# Values estimated by a neural network for real and hypothetical materials

Calculations on AlVGa2SnRh2 [No. 111] with ML-DFT-r2SCAN yield an interband ε2 (3 eV) of 15.3.
With ML-DFT-r2SCAN, we obtain for Mn2CrGe [No. 123] an interband ε2 (3 eV) of 14.0.